Machine-learning estimates, not calculations

We ran ML-r²SCAN+rVV10 on Fm-3m Au(111) on P2/c MgWO4(110) (remark: this method failed a lab check: work of separation) and found that its work of separation W_sep is 0.46 J m⁻².

We ran ML-r²SCAN+rVV10 on Cd(0001) on TiSi2(111) (C49 structure) (remark: this method has passed no lab check, and failed one on pairs that react) and found that its work of separation W_sep is 1.22 J m⁻².

We ran ML-r²SCAN+rVV10 on Pm-3m NbIr3(100) on I-4 ZnIn2Se4(100) (remark: this method failed a lab check: work of separation) and found that its work of separation W_sep is 2.65 J m⁻².

When a Bi3Se4(0001)/Nb3Pt(111) stack is calculated with ML-r²SCAN+rVV10, the work of separation W_sep is 3.54 J m⁻².

When a Ru(10-10)/PtS(110) stack is calculated with ML-r²SCAN+rVV10 (remark: this method failed a lab check: work of separation), the work of separation W_sep is 3.04 J m⁻².

When a Ba3V2O8(01-12)/P(010) stack is calculated with ML-r²SCAN+rVV10, the work of separation W_sep is 0.31 J m⁻².

When a Ru(10-10)/GeSe(001) stack is calculated with ML-r²SCAN+rVV10 (remark: this method failed a lab check: work of separation), the work of separation W_sep is 2.7 J m⁻².

When a Tm(10-10)/Sr(0001) stack is calculated with ML-r²SCAN+rVV10, the work of separation W_sep is 1.39 J m⁻².

We ran ML-r²SCAN+rVV10 on Fd-3m Lu2Ti2O7(110) on R-3m BaGeF6(01-12) and found that its work of separation W_sep is 0.76 J m⁻².

We ran ML-r²SCAN+rVV10 on a CeO2(110)/SrCN2(01-12) stack and found that its work of separation W_sep is 1.45 J m⁻².

We ran ML-r²SCAN+rVV10 on a MnPt(110)/tetragonal BaTiO3(210) stack (remark: this method failed a lab check: work of separation) and found that its work of separation W_sep is 1.66 J m⁻².

When a Cu2CdGeTe4(001)/NaI(100) stack is calculated with ML-r²SCAN+rVV10, the work of separation W_sep is 0.31 J m⁻².